Estimates, from a fitted model

For each compound: ML-estimated volume per atom [Å^3]; ML-estimated thermal conductivity [W/(m K)]
Mn2PdS4O16 | 13.17, 3.77
Ce0.5Sm0.5O1.85 | 13.75, 6.7
Li2ZnSiS4 | 19.34, 3.76
Sr2GeO5 | 15.43, 2.43
Pd3Bi(SeO3)2O2I | 16.79, 1.96
CaCu3Re4O12 | 10.97, 2.99
LiGa5H2O9 | 9.44, 4.12
Ba9Ta2CN10O | 20.5, 1.31